{"formula": "NbAl2(10-10) surface", "sg": "P63/mmc, #194", "xc": "ML-DFT (r2SCAN)", "work function [eV]": 4.15}
{"formula": "Ag0.5K0.5TaO3/BaGeO3 heterostructure, coherently strained to (001)-oriented PbHfO3", "xc": "an ML model of a dielectric-dependent hybrid + SOC", "remark": "this method failed a lab check", "hole barrier from the first layer into the second [eV]": -0.03}
{"formula": "Sc7CuAs6H5Pd5", "sg": "P63mc, #186", "xc": "ML-DFT (r2SCAN)", "predicted band gap [eV]": 0.00}
{"formula": "Pbam Y4C5(010) on Pm-3m CsCl(110)", "xc": "ML-r2SCAN+rVV10 with HSE06 band edges", "remark": "this method failed a lab check", "electron barrier [eV]": 1.36}
{"formula": "Mg2GeSe4", "sg": "Pnma", "case": "Li on Mg's site, in the growth that favours it most", "xc": "ML-r2SCAN with HSE06 band edges", "remark": "further charges may be stable", "formation energy with Fermi level in mid gap [eV]": 0.13}
{"formula": "cubic TaIr3 (110) on a β-BiF3 (101) substrate", "xc": "ML-r2SCAN+rVV10 with HSE06 band edges", "remark": "this method failed a lab check", "electron barrier [eV]": 1.75}
{"formula": "Ti3Sb on AlGaN2(000-1)", "xc": "ML-DFT (r2SCAN)", "interface energy [J/m²]": -1.07}
{"formula": "BiTl2S4", "sg": "P4/nnc, #126", "case": "temp. 300 K", "xc": "ML-DFT (r2SCAN)", "isotopically pure lattice thermal conductivity [W/(m K)]": 0.62}
{"formula": "Ga0.3125In0.6875As/Cd0.75Hg0.25S heterostructure, coherently strained to (001)-oriented CdS", "xc": "ML-HSE06 + SOC", "remark": "this method failed a lab check", "hole barrier from the first layer into the second [eV]": 1.14}
{"formula": "NbNiSe3", "sg": "Pmmm, #47", "xc": "ML-r2SCAN+rVV10", "energy of formation [eV per atom]": -0.69}
{"formula": "TaOsSe4 bilayer", "xc": "ML-r2SCAN+rVV10", "remark": "this method failed a lab check", "work of separation [J/m²]": 0.356}
{"formula": "Os(0001) on CoSi2(110) (fluorite structure)", "xc": "ML-r2SCAN+rVV10", "remark": "this method failed a lab check", "work of separation [J/m²]": 4.78}
{"formula": "melt-quenched amorphous Zr0.7La0.3Ox", "xc": "ML-DFT (r2SCAN)", "remark": "a learned potential made the glass", "static dielectric constant": 24.5}
{"formula": "NaYP2O6", "sg": "P-1, #2", "xc": "ML-DFT (r2SCAN)", "static permittivity": 8.4}
{"formula": "Rb2MoBr6", "sg": "R-3, #148", "xc": "ML-hybrid DFT (HSE06)", "predicted band gap [eV]": 0.93}
{"formula": "Co(0001) on Al-ended Ti2AlN(0001) (211 MAX structure)", "xc": "ML-r2SCAN+rVV10", "remark": "this method failed a lab check", "work of separation [J/m²]": 3.95}